Machine-learning estimates, not calculations

Task: estimate the ML-estimated HSE06 hybrid DFT result for C on Hf's site next to Si on Hf's site in monoclinic HfO2 [P21/c].
Answer: binding energy of the complex (positive if bound) for C_{Hf}^2+ + Si_{Hf}^1+ → (C_{Hf}-Si_{Hf})^3+ 1.18 eV